Machine-learning estimates, not calculations

cubic ZnSe, interstitial Cl atom in the first coordination shell of a single Mn interstitial | ML-estimated HSE06 (remark: shallow levels aren't counted) | transition level above valence band (0/-1): 2.34 eV
wurtzite AlN, C on Al's site next to Mn on Al's site | ML-estimated HSE06 (remark: shallow levels aren't counted) | thermodynamic -3/-4 level above the valence band: 5.53 eV
bixbyite In2O3 (Ia-3), Ni_In-Fe_i complex | ML-estimated HSE06 (remark: shallow levels aren't counted) | E(+1/0) − E_VBM: 2.4 eV
monoclinic Ga2O3, nearest-neighbour configuration of the Ga_i defect and the Ga_i defect | surrogate HSE06 (remark: shallow levels aren't counted) | charge transition level (+2/0) below the conduction band minimum: 0.16 eV
InGaZnO4 (P2/m), interstitial fluorine beside substitutional rhenium on the zinc sublattice, an ordered alloy | ML-estimated HSE06 (remark: shallow levels aren't counted) | transition level above valence band (+1/0): 2.96 eV
fluorite CeO2, Al_Ce-Mg_Ce complex | surrogate HSE06 (remark: shallow levels aren't counted) | energy of the -1/-3 transition above the valence band top: 1.45 eV
h-BN (P63/mmc), Li on B's site next to interstitial K | estimated HSE06 | binding energy for all-neutral constituents: 6.14 eV
Hf0.5Zr0.5O2 in hafnia's polar orthorhombic form, with Hf and Zr in alternate (001) planes, 1NN complex of one F atom in an interstitial position with Be on the Zr sublattice | ML-estimated HSE06 | association energy for Be_Zr(-2) + F_i(-1) → Be_Zr–F_i(-3): 0.23 eV
SiC (F-43m), migration of interstitial Fe, 3C, charge +1 | ML-r2SCAN | migration barrier: 2.43 eV
α-Al2O3, K at an interstitial site with the C interstitial as its nearest neighbour | ML-predicted HSE06 (remark: shallow levels aren't counted) | transition level above valence band (+1/0): 4.67 eV
zinc-blende GaSb, Cl_Sb substitutional defect and the Zn_Ga substitutional defect side by side | ML-estimated HSE06 | binding energy of the pair in charge state +1: 0.84 eV
polar orthorhombic HfO2, Li at a site normally held by Hf with substitutional La on the Hf site as its nearest neighbour | ML-estimated HSE06 | stabilization energy of the pair in La_Hf(0) + Li_Hf(+1) → La_Hf–Li_Hf(+1): 1.31 eV
tetragonal GeO2, C_O-Fe_i pair | estimated HSE06 | complex binding energy, C_O(0) + Fe_i(+2) → C_O–Fe_i(+2): 1.88 eV
zinc-blende ZnS, Fe on Zn's site next to interstitial Mn | ML-HSE06 (remark: shallow levels aren't counted) | thermodynamic +2/+1 level above the valence band: 0.97 eV
ZrSiO4 (I41/amd), nearest-neighbor pair of Sc in place of one Si atom and a Ni_Si substitution | estimated HSE06 | binding energy (positive if they attract) (Ni_Si(-2) + Sc_Si(-1) → Ni_Si–Sc_Si(-3)): -0.49 eV
zincblende GaAs (F-43m), interstitial vanadium diffusion, +3 charge state | surrogate r2SCAN | migration barrier: 1.31 eV
baddeleyite (ZrO2), nearest-neighbour configuration of Ta occupying one Zr site and one Zr atom in an interstitial position | ML-HSE06 (remark: shallow levels aren't counted) | (-1/-2) level measured from the valence band maximum: 5.09 eV
tungstenite (WS2) (P63/mmc), Al-on-W substitution adjacent to an empty W lattice site | ML-HSE06 | energy gain upon Al_W(-2) + v_W(-1) → Al_W–v_W(-3): 0.41 eV
cubic Y2O3 (Ia-3), calcium on the yttrium site paired with tellurium replacing an oxygen atom | ML-HSE06 (remark: shallow levels aren't counted) | thermodynamic charge transition level (+1/-1) from the valence band: 2.11 eV
silicon, nearest-neighbor pair of a manganese atom at an interstitial site and bismuth replacing a silicon atom | ML-HSE06 | reaction energy gain for Bi_Si(+1) + Mn_i(+1) → Bi_Si–Mn_i(+2): -0.16 eV
hexagonal La2O3, nearest-neighbour pair of interstitial Fe and Fe at an interstitial site | ML-predicted HSE06 | binding energy in the neutral charge state: 0.46 eV
BeO (P63mc), W migration by the vacancy mechanism, wurtzite, on Be's site, paired with a vacancy of Be, charge +2 | ML-predicted r2SCAN | migration barrier: 2.8 eV
zinc-blende AlAs, extra, interstitial Na atom beside Na replacing an Al atom | ML-HSE06 | charge-neutral pair binding energy: 2.39 eV
BAs (F-43m), titanium hopping via vacancies, zinc-blende, on B's site, paired with a vacancy of B, charge -4 | ML-predicted r2SCAN | diffusion barrier: 3.68 eV